Surrogate-model predictions

| compound | space group | case | method | remark | result |
|---|---|---|---|---|---|
| θ-Al2O3 | - | single Na interstitial in the first coordination shell of W on the Al sublattice | ML-HSE06 | shallow levels aren't counted | +4/+3 charge-state transition energy above the VBM 1.42 eV |
| NiSi | - | Ga substituting Ni and migrating via a Ni vacancy, orthorhombic | estimated r2SCAN | - | diffusion barrier 2.47 eV |
| m-HfO2 | - | complex of a silicon atom occupying a hafnium site and a Li_i interstitial | ML-estimated HSE06 | - | reaction energy gain for Si_Hf(0) + Li_i(+1) → Si_Hf–Li_i(+1) 0.9 eV |
| bixbyite Sc2O3 | - | interstitial Co in charge state +1 | ML-predicted r2SCAN | - | energy barrier for diffusion (excluding formation) 1.34 eV |
| litharge-type SnO | - | substitutional Ga on the O site paired with the As-on-O substitution at nearest-neighbour distance | surrogate HSE06 | shallow levels aren't counted | thermodynamic charge transition level (+2/0) from the valence band 0.51 eV |
| TaN | P-6m2 | Cr_N + V_N complex, WC-type | estimated r2SCAN | - | activation energy for migration 4.7 eV |
| GaAs | F-43m | interstitial Ta, q = 0, zinc-blende | estimated r2SCAN | - | activation energy for migration 1.61 eV |
| α-quartz SiO2 | P3221 | interstitial Cu next to interstitial vanadium (V, which isn't a vacancy) | surrogate HSE06 | - | binding energy of the complex for (Cu(i)–vanadium(i))^+3 from Cu(i)^+1 + vanadium(i)^+2 (isolated defects minus complex) -1.42 eV |
| wurtzite ZnO | P63mc | B on Zn's site next to F on O's site | ML-predicted HSE06 | - | binding energy (positive if they attract) (B_Zn(+1) + F_O(+1) → B_Zn–F_O(+2)) -0.25 eV |
| Ge | Fd-3m | F_int carrying total charge +1, diamond-cubic | ML-r2SCAN | - | migration enthalpy 1.26 eV |
| TiO2 | P42/mnm | Y on Ti moving with a neighbouring V_Ti, q = -5, rutile | ML-r2SCAN | - | activation energy for migration 1.96 eV |
| garnet Y3Al5O12 | - | Cl(O) diffusing via V(O), q = +3 | estimated HSE06 | - | kinetic barrier to long-range diffusion 1.89 eV |